The following values are all machine-learning estimates of the named functional's results, rather than calculations or measurements. Some random noise has been added.

For an overlayer of Sr(111) on Ta-ended Ta2N(10-11) (ε-Fe2N structure) with 9.4 Ti atoms per square nanometre at the buried interface (remark: not checked against measurements), the ML-predicted r2SCAN film-substrate work of separation (including relaxation, with the impurity remaining on the surface where it is more stable) is 1.4 J/m².
The predicted work of separation after relaxation for NiAl(110)/BeAl2O4(100) (olivine structure) with O at a dose of 1.2e15 cm^-2 between film and substrate (remark: this method failed a lab check: a work of adhesion's change between two substrates), using ML-predicted r2SCAN+rVV10, is 2.0 J/m².
Note on rock salt-type MgO(110) coated with Ru(0001), with 1/2 ML of F at the boundary (remark: this method failed a lab check: a work of adhesion's change between two substrates): relaxed film-substrate work of separation with ML-predicted r2SCAN+rVV10 is about 2.65 J/m².
Note that the ML-predicted r2SCAN relaxed separation work for an overlayer of Cu(111) on Pd2Si(10-11) (Fe2P structure) with 11.7 atoms/nm² of C at the buried interface (remark: not checked against measurements) is 1.1 J/m2.
If you need the relaxed work of separation (cost per unit area of detaching the film, with the impurity on the more favourable face) for the Al(111)/wurtzite-type AlN(10-10) junction incorporating 4.9e14 atoms/cm² of S (remark: not checked against measurements), ML-predicted r2SCAN gives about 1.5 J/m².
For Sb(0001) bonded to tugarinovite-type WO2(111) with 6.4 atoms of S per square nanometre in between (remark: not checked against measurements), the relaxed work of separation (impurity left on the energetically preferred surface) at the ML-predicted r2SCAN level of theory is 0.01 J/m2.
The relaxed film-substrate work of separation obtained with ML-predicted r2SCAN+rVV10 for an overlayer of Os(0001) on C-ended tungsten carbide-type WC(0001) with Cl at a coverage of 1/4 ML at the buried interface (remark: this method has passed no lab check, and failed one on pairs that react) is 2.0 J/m².
The ML-predicted r2SCAN+rVV10 value of the work of separation (relaxed, with the impurity staying on whichever surface gives the lower energy) for an overlayer of Ag(111) on N-ended ε-Fe2N-type Ta2N(11-21) with Zr at an areal density of 6.9 nm^-2 at the buried interface (remark: this method has passed no lab check, and failed one on pairs that react) is 2.61 J/m².
This section concerns Y(0001) on Ta2C(01-11) (anti-CdI2 structure) with Cl at a dose of 7.2e14 cm^-2 between them (remark: this method has passed no lab check, and failed one on pairs that react), whose relaxed work of separation (impurity left on the energetically preferred surface) in ML-predicted r2SCAN+rVV10 is about 0.7 J/m².
We report the ML-predicted r2SCAN interfacial work of separation (both surfaces relaxed, impurity retained by the one that binds it more strongly) for the Bi(0001)/Sc-ended ScB2(0001) (aluminium diboride structure) interface with 2.00 ML of Mg (remark: not checked against measurements) as 0.6 J/m2.
Property: work of separation; system: Sn(100) on CuAl2-type Mo2B(101) with Al at an areal density of 2.5 nm^-2 where the two meet (remark: this method has passed no lab check, and failed one on pairs that react); ML-predicted r2SCAN+rVV10 value: 2.6 J/m².
With ML-predicted r2SCAN+rVV10, the impurity-modified work of separation for the V(110)/LiTaO3(10-10) (lithium niobate structure) interface after the addition of 8.5 atoms/nm² of H (remark: this method failed a lab check: a work of adhesion's change between two substrates) is 1.7 J/m2.
The ML-predicted r2SCAN work of separation (relaxed separated slabs minus the joined interface, per unit area, with the impurity on its preferred side) for C-ended W2C(110) (ζ-Fe2N structure) coated with In(101), with Mn impurities at 3.8e14 cm⁻² at the boundary (remark: not checked against measurements) is about 1.96 J/m².
In the ML-predicted r2SCAN description of Au(001) on VB(111) (CrB structure) with 1.3e15 atoms/cm² of H trapped beneath the film (remark: not checked against measurements), the relaxed film-substrate work of separation is 1.0 J/m².
When the Ti(0001)/Sr-ended SrHfO3(010) (orthorhombic perovskite structure) boundary decorated with 10.0 atoms of S per square nanometre (remark: this method failed a lab check: a work of adhesion's change between two substrates) is treated with ML-predicted r2SCAN+rVV10, the film-substrate work of separation (including relaxation, with the impurity remaining on the surface where it is more stable) is about 0.9 J/m².
ML-predicted r2SCAN puts the work of separation for Au(001) bonded to rhombohedral MoB2-type MoB2(10-14) with B impurities at 1.0e15 cm⁻² in between (remark: not checked against measurements) at about 1.50 J/m2.
